Machine-learning estimates, not calculations

1. polar orthorhombic HfO2, Sr at a site normally held by Hf directly beside one Li atom in place of a host Hf atom: ML-estimated HSE06 (remark: shallow levels aren't counted) -1/-2 level relative to the VBM 1.66 eV
2. C (space group Fd-3m), P at a C site paired with Se on the C site: ML-predicted HSE06 (remark: shallow levels aren't counted) transition level above valence band (-1/-2) 5.3 eV
3. α-Al2O3 (space group R-3c), first-neighbour pair formed by Br at a site normally held by O and Cr at an interstitial site: estimated HSE06 (remark: shallow levels aren't counted) +3/+2 thermodynamic level (from VBM) 3.07 eV